Crystal	Space group	System	Theory	Remark	Result
CsRbBr2O2F8	R3m	-	ML-r2SCAN	-	static dielectric constant 5.28
interface between Cr(110) and SnO2(100)	-	-	ML-r2SCAN+rVV10 with HSE06 band edges	-	electron barrier -0.54 eV
cubic Cr1 Ni3 S4	No. 215	-	ML-r2SCAN	-	shear modulus 26.2 GPa
NdGa2(10-11)/MgAl2O4(110)	-	-	ML-r2SCAN+rVV10	this method failed a lab check	work of separation 1.36 J/m²
amorphous Ga79H21 at 1.372 g/cm³	-	-	ML-r2SCAN+rVV10	a learned potential made the glass	Young's modulus 42.8 GPa
orthorhombic Ca2 O4 Ta1	No. 55	-	ML-r2SCAN	-	electron effective mass 1.78 m_e
monoclinic Al2 In6 O21 S3 Zn3	No. 9	Cl-for-S substitution (ClS)	ML-DD-RSH-CAM	further charges may be stable	transition level above valence band (+1/0) 3.29 eV
Na2ReF7	C2/c	F and Na on each other's sites, charge: 0	ML-r2SCAN	-	energy to exchange two nearby atoms 2.89 eV
a-S-Te-Ge (36 at.% Te and 23 at.% Ge, balance S)	-	-	ML-r2SCAN+rVV10	a learned potential made the glass	formation energy -0.12 eV/atom
YGa2P2	P63/mmc	-	ML-GW (G₀W₀@r2SCAN)	-	estimated band gap 0.60 eV
rhombohedral Hf1 N1 O1 Ta1	No. 166	-	ML-r2SCAN	-	bulk modulus 241 GPa
cubic Bi	No. 225	dilute limit of Y doping	ML-r2SCAN	-	heat of solution from its element -1.50 eV